These calculated values have been blurred a little, so none is exact

1. gallium nitride, nearest-neighbor Be(Ga)–P(N) pair: approximate HSE (remark: Be_Ga–P_N can rearrange into a lower defect) complex binding energy (energy cost of separating the pair) for Be(Ga)⁻ + P(N)⁰ ⇌ (Be(Ga)-P(N))⁻ 0.87 eV
2. SiO2 in P3221, Li migration by the interstitial mechanism, α-quartz, charge +1: approximate r²SCAN E_mig along [0 0 1] 0.17 eV
3. boron arsenide in F4̄3m, Ptᵢ diffusion, zinc-blende, charge state 0: approximate r²SCAN three-dimensional migration energy 0.91 eV
4. YOF in R-3m, La migration by the interstitial mechanism, rhombohedral, charge +3: approximate r²SCAN (remark: In r2SCAN the search met a form with two or more host atoms on other elements' sites, 3.7 eV under the path's top) migration energy for two-dimensional diffusion in the (0 0 1) plane 3.61 eV
5. Cu2O in Pn-3m, Cl on O's site next to N on O's site: approximate HSE (remark: Cl_O–N_O can rearrange into a lower defect) complex binding energy (energy cost of separating the pair) for EF at the VBM 0.62 eV
6. 4H-silicon carbide, nearest-neighbor Mg(Si)–Mg(Si) pair: approximate HSE (remark: Mg_Si–Mg_Si can rearrange into a lower defect) acceptor ionization energy (0/-) 0.66 eV
7. HZO in Pc, nearest-neighbor Si(Hf)–V(O) pair, modeled as an ordered alloy: approximate HSE complex binding energy (energy cost of separating the pair) for Si(Hf)⁻ + V(O)⁰ ⇌ (Si(Hf)-V(O))⁻ 0.34 eV
8. GaAs in F-43m, Mn migration by the interstitial mechanism, zinc-blende, charge +1, unpaired electrons: 4: approximate HSE three-dimensional migration energy 0.24 eV
9. monoclinic ZrO2 in P21/c, Si on Zr's site next to Ti on Zr's site: approximate HSE (remark: the host may rearrange around Si_Zr–Ti_Zr(+2); the host may rearrange around Si_Zr–Ti_Zr(+3)) (3+/2+) CTL above the VBM 0.51 eV
10. monoclinic hafnium oxide in P2₁/c, nearest-neighbor V(Hf)–Hᵢ pair: approximate HSE (remark: the host may rearrange around v_Hf–H_i(0)) acceptor ionization energy (0/-) 2.09 eV
11. IGZO in P2/m, nearest-neighbor Sn(In)–W(In) pair, modeled as an ordered alloy: approximate HSE complex binding energy (energy cost of separating the pair) for Sn(In)⁺ + W(In)⁺ ⇌ (Sn(In)-W(In))²⁺ -0.23 eV
12. Si2N2O in Cmc21, vacancy of Si next to interstitial H: approximate HSE (remark: v_Si(-3) may not be converged; v_Si can rearrange into a lower defect) complex binding energy (energy cost of separating the pair) for V(Si)³⁻ + Hᵢ⁺ ⇌ (V(Si)-Hᵢ)²⁻ 4.05 eV
13. α-Al2O3 in R-3c, Y on Al's site next to a vacancy of Al: approximate HSE (remark: Y_Al–v_Al(+2) can rearrange into a lower defect; the host may rearrange around Y_Al–v_Al(+2); Y_Al–v_Al(+1) can rearrange into a lower defect; the host may rearrange around Y_Al–v_Al(+1); Y_Al–v_Al can rearrange into a lower defect) (2+/+) CTL below the CBM 7.23 eV
14. silicon, nearest-neighbor B(Si)–Ge(Si) pair: approximate HSE complex binding energy (energy cost of separating the pair) for neutral defects 0.42 eV
15. zircon (ZrSiO₄), nearest-neighbor Y(Zr)–Hᵢ pair: approximate HSE complex binding energy (energy cost of separating the pair) for Y(Zr)⁻ + Hᵢ⁻ ⇌ (Y(Zr)-Hᵢ)²⁻ -0.47 eV
16. wurtzite AlN in P63mc, B on Al's site next to interstitial N: approximate HSE complex binding energy (energy cost of separating the pair) for B(Al)⁰ + Nᵢ⁻ ⇌ (B(Al)-Nᵢ)⁻ 1.4 eV